Surrogate-model predictions

1. Pm-3m ZrIr3(100) on R-3m TlBiS2(10-11): ML-predicted r2SCAN+rVV10 (remark: this method failed a lab check: work of separation) ideal work of separation 2.48 J/m2
2. P6_3/mmc WB2 (10-12)/I4_1/amd LuPO4 (110): ML-predicted r2SCAN+rVV10 (remark: this method failed a lab check: work of separation) ideal work of separation 0.93 J/m2